Estimates, from a fitted model

# ML-estimated energy of formation [eV/atom]
EuOF: -3.8
Li2SiF6 (Fm-3m): -3.4
RhClF8: -1.2
NiH2SeS5: -0.19
TeGa2: -0.27
Na0.8H0.2O1.87: -0.8
NiCu6Ti2As4O17: -1.5
LiCdN: -0.21
FeI3: -0.30
ZnGeS3: -0.68
Si6Cl4O2: -1.1
K2TiBr6: -1.7
N15P4: 0.41
Zr3P2: -1.4
GeBr3: -0.72
Ag2CS3: -0.03
Bi2Sn: -0.03
CdSi2: 0.10
Gd2Sn2SO6: -2.7
Rb4Si23: -0.08
LaK3Se3: -1.7
La2(SO4)3 (R-3): -2.4
Mn2Mg2PrSiGe4: -0.44
Sc2RuGe: -0.79